{"formula": "orthorhombic RbZnScTe3", "sg": "Cmcm, No. 63", "xc": "ML-r²SCAN+rVV10", "hole effective mass [m0]": 0.38}
{"formula": "monoclinic C8HKN4O2", "sg": "P2_1/c, No. 14", "xc": "ML-r²SCAN+rVV10", "hole effective mass [m0]": 5.2}
{"formula": "tetragonal CsGaTe2", "sg": "P4_12_12, No. 92", "xc": "ML-r²SCAN+rVV10", "hole effective mass [m0]": 0.97}
{"formula": "monoclinic TiC5H5Br3", "sg": "P2_1/m, No. 11", "xc": "ML-r²SCAN+rVV10", "hole effective mass [m0]": 2.79}
{"formula": "monoclinic Y2PuTl7HgSe9", "sg": "Cc, No. 9", "xc": "ML-r²SCAN+rVV10", "hole effective mass [m0]": 1.60}
{"formula": "triclinic GeSb2O7", "sg": "P1, No. 1", "xc": "ML-r²SCAN+rVV10, averaged at 300 K", "direction-averaged hole mass [m0]": 5.0}
{"formula": "monoclinic Zn(HSeO3)2", "sg": "P2_1/c, No. 14", "xc": "ML-r2SCAN", "hole effective mass [m0]": 4.8}
{"formula": "monoclinic SiGe2Te3S3", "sg": "C2/c, No. 15", "xc": "ML-HSE06 with spin-orbit coupling where it matters, averaged at 300 K, over all directions", "average hole effective mass (HSE06) [m0]": 0.98}
{"formula": "K2TiZnBi2Se7", "sg": "I4mm", "xc": "ML-r2SCAN", "hole effective mass [m0]": 0.56}
{"formula": "orthorhombic MgGa4O7", "sg": "Cmcm, No. 63", "xc": "an ML model of a calculation of effective masses (r²SCAN on HSE06's structure, without spin-orbit coupling)", "direction-averaged hole mass [m0]": 2.67}
{"formula": "trigonal Zn5O4Se", "sg": "P3m1, No. 156", "xc": "ML-r²SCAN+rVV10", "hole effective mass [m0]": 1.57}
{"formula": "tetragonal CsMgBr3", "sg": "P4bm, No. 100", "xc": "ML-r²SCAN+rVV10", "hole effective mass [m0]": 1.86}
{"formula": "triclinic C11H15LaO10", "sg": "P-1, No. 2", "xc": "ML-r²SCAN+U", "hole effective mass [m0]": 10.7}
{"formula": "rhombohedral Zn3(PO4)2", "sg": "R-3m, No. 166", "xc": "ML-r2SCAN", "hole effective mass [m0]": 1.88}
{"formula": "monoclinic SrYFeRuO6", "sg": "Pc, No. 7", "xc": "ML-r²SCAN+U", "hole effective mass [m0]": 4.1}
{"formula": "tetragonal Tl2MoI6", "sg": "I4/m, No. 87", "xc": "ML-r²SCAN+U+rVV10", "hole effective mass [m0]": 1.03}